Neural-network predictions for real and hypothetical materials (not calculations):

According to ML-r2SCAN with HSE06's shift, melt-quenched amorphous 51.8TiO₂-17.6La₂O₃-30.6SiO₂ (mol%) (remark: a learned potential made the glass; this method failed a lab check) has a predicted Tauc bandgap Eg of 4.43 eV.